Estimates for ideal, clean interfaces

ML-estimated r²SCAN+rVV10 predicts that Cmcm YGe(010) on R-3m NaInS2(10-14) (remark: this method failed a lab check: work of separation) has a work of separation per unit area of 1.3 J m-2.

ML-estimated r²SCAN+rVV10 gives MgAl2O4(100) deposited on InGaAs2(100) [zincblende (110)] a work of separation per unit area of 1.2 J m-2.

ML-estimated r²SCAN+rVV10 gives P3121 IrGe4(10-11) on P-6m2 WN(10-10) a work of separation per unit area of 1 J m-2.

ML-estimated r²SCAN+rVV10 predicts that C2/m HgCdO2(11-1) on I4/mcm SrS2(100) has a work of separation per unit area of 1 J m-2.

ML-estimated r²SCAN+rVV10 predicts that Sb(0001) deposited on Cu3Sn(001) has a work of separation per unit area of 0.6 J m-2.

ML-estimated r²SCAN+rVV10 gives Fm-3m Pb(100) on P4/mbm Nb3Si2(111) a work of separation per unit area of 2.2 J m-2.

ML-estimated r²SCAN+rVV10 gives MgTe(10-10) deposited on hexagonal CdSe(11-20) a work of separation per unit area of 0.4 J m-2.

ML-estimated r²SCAN+rVV10 gives Ca(111) on CaF2(110) (fluorite structure) (remark: this method failed a lab check: a work of adhesion's change between two substrates) an interface separation energy of 0.6 J m-2.

ML-estimated r²SCAN+rVV10 gives Ni(111) bonded to LiGaO2(010) (β-NaFeO2 structure) (remark: this method failed a lab check: a work of adhesion's change between two substrates) an interface separation energy of 1.6 J m-2.

ML-estimated r²SCAN+rVV10 gives ScPt3(110) deposited on YTaO4(001) (remark: this method failed a lab check: work of separation) a work of separation per unit area of 1.7 J m-2.

ML-estimated r²SCAN+rVV10 gives ThNi2(0001) deposited on LaRu2(111) a work of separation per unit area of 3.3 J m-2.

ML-estimated r²SCAN+rVV10 predicts that Fm-3m TiC(100) on Fm-3m ZrN(100) has a work of separation per unit area of 1.8 J m-2.

ML-estimated r²SCAN+rVV10 gives BaPd(010) deposited on BaGeO3(001) (remark: this method failed a lab check: work of separation) a work of separation per unit area of 0.8 J m-2.

ML-estimated r²SCAN+rVV10 gives V5Si3(110) deposited on ZrGeO4(112) (remark: this method failed a lab check: work of separation) a work of separation per unit area of 3 J m-2.

ML-estimated r²SCAN+rVV10 predicts that α-W(100) deposited on Co3O4(110) (remark: this method failed a lab check: work of separation) has a work of separation per unit area of 4.7 J m-2.

ML-estimated r²SCAN+rVV10 gives Fm-3m Ag(110) on Fd-3m LaRh2(110) a work of separation per unit area of 2.3 J m-2.

ML-estimated r²SCAN+rVV10 gives C2/m TaTe2(20-1) on P63/mmc Cr2AlC(0001) a work of separation per unit area of 1.9 J m-2.

ML-estimated r²SCAN+rVV10 predicts that Ti5Al2C3(0001) deposited on RbTmS2(0001) (remark: this method failed a lab check: work of separation) has a work of separation per unit area of 0.3 J m-2.

ML-estimated r²SCAN+rVV10 gives HfC(100) deposited on Ti2InN(10-10) a work of separation per unit area of 1.4 J m-2.

ML-estimated r²SCAN+rVV10 predicts that ScAl3(110) deposited on InGaN2(100) [wurtzite (11-20)] (remark: this method failed a lab check: work of separation) has a work of separation per unit area of 2.4 J m-2.

ML-estimated r²SCAN+rVV10 predicts that Cs2PbCl6(110) deposited on BaZrO3(110) has a work of separation per unit area of 0.8 J m-2.

ML-estimated r²SCAN+rVV10 gives cubic La(111) deposited on Pt(100) a work of separation per unit area of 4.9 J m-2.

ML-estimated r²SCAN+rVV10 gives Fm-3m Au(100) on F-43m CdTe(110) (remark: this method failed a lab check: work of separation) a work of separation per unit area of 1 J m-2.

ML-estimated r²SCAN+rVV10 predicts that Pt2Si(112) deposited on PtTe2(0001) has a work of separation per unit area of 1.2 J m-2.

ML-estimated r²SCAN+rVV10 predicts that Cd(0001) bonded to Ta-terminated TaB2(0001) (aluminium diboride structure) (remark: this method has passed no lab check, and failed one on pairs that react) has an interface separation energy of 3.1 J m-2.

ML-estimated r²SCAN+rVV10 gives Ti6O(0001) deposited on MgAu(110) a work of separation per unit area of 3.1 J m-2.

ML-estimated r²SCAN+rVV10 predicts that Im-3m Fe(110) on Fm-3m ThSe(100) has a work of separation per unit area of 2.5 J m-2.

ML-estimated r²SCAN+rVV10 gives Bi2GeTe4(0001) deposited on LaGaO3(110) a work of separation per unit area of 0.3 J m-2.

ML-estimated r²SCAN+rVV10 gives hexagonal Co(10-10) deposited on BiF3(101) (remark: this method failed a lab check: work of separation) a work of separation per unit area of 0.7 J m-2.

ML-estimated r²SCAN+rVV10 gives RhSi(110) deposited on ZnSiAs2(110) (remark: this method failed a lab check: work of separation) a work of separation per unit area of 1.4 J m-2.

ML-estimated r²SCAN+rVV10 predicts that Pm-3n Nb3Au(110) on P63mc AlN(11-20) (remark: this method failed a lab check: work of separation) has a work of separation per unit area of 2.8 J m-2.

ML-estimated r²SCAN+rVV10 predicts that Fm-3m TaC(100) on P42/mnm MnO2(101) (remark: this method failed a lab check: work of separation) has a work of separation per unit area of 2.3 J m-2.